# Machine-learning estimates

Calculations on an Al0.0625Ga0.9375As0.4375P0.5625/ZnS1−xSex (x = 0.875) heterostructure grown on GaAs(001) with ML-HSE06+SOC (remark: this method failed a lab check) yield a conduction-band edge of ZnS0.125Se0.875 above that of Al0.0625Ga0.9375As0.4375P0.5625 of -0.16 eV.